Machine-learning estimates, not calculations

monoclinic HfO2, interstitial Cr next to interstitial Cu / surrogate HSE06 / binding energy (positive if they attract) (Cr_i(+4) + Cu_i(+2) → Cr_i–Cu_i(+6)) -1.33 eV